# Estimates from a network trained on simulations (not calculations)

When BiSr2SbO6 (space group P2_1/m) is calculated with ML-DFT (r2SCAN), the estimated direct band gap with SOC is 2.11 eV.
We ran ML-hybrid DFT (HSE06) on Pa2Li2C2SeS (space group P-3) and found that its estimated direct band gap with SOC is 1.09 eV.
We ran ML-hybrid DFT (HSE06) on Bi2YLi3S6 (space group C2/m) and found that its estimated direct band gap with SOC is 2.30 eV.
We ran ML-DFT (r2SCAN) on NaNbO2(SeO3) (space group Pbcm) and found that its estimated direct band gap with SOC is 3.13 eV.
When Al2InN3 (space group Cc) is calculated with ML-DFT (r2SCAN), the estimated direct band gap with SOC is 2.52 eV.
When Sr2LaPaS6 (space group R3) is calculated with ML-hybrid DFT (HSE06), the estimated direct band gap with SOC is 3.24 eV.
We ran ML-GW (G0W0@r2SCAN) on Sr2ThS6 (space group P42/nmc) and found that its estimated direct band gap with SOC is 3.19 eV.
We ran ML-hybrid DFT (HSE06) on In3HgAs2Te2 (space group P-4m2) and found that its estimated direct band gap with SOC is 0.29 eV.